Estimates, from a fitted model

# ML-estimated elastic stiffness constant C44 [GPa]
Co₀.₆₈Ag₀.₃₂ 63
YbSe2 21
YbMn 31
Br₂Cu₃NiO₆Rb₆ 9
K₁.₉₅Rb₀.₀₅IrBr₆ 7.4
Cd₁₂Yb 24
Ta₀.₃₃Fe₀.₆₇ (R3̄m) 90
Fe₀.₆Co₀.₄ 120
Sr3N 1.4
N₂Ni₁₃ 90
Ag3HgICl3 5.6
CFeS₃ 15
CaF₃Na 27
CaFI 13
F₂ (P6₃/mmc) 1.3
Sb4.4Te2.6Mo3 70
DyF₇Fe₂S 27
AsC 45
HoCCo2Pt2 (I4/mmm) 57
ordered Rb₁.₅Na₀.₅CrO₄ 14
BaCoCu₂ 7.3
Ag₁₅Ba₂I₃O₁₇ 16
Zr3P7 72
Al0.72Sn0.08Co6.32W0.88 150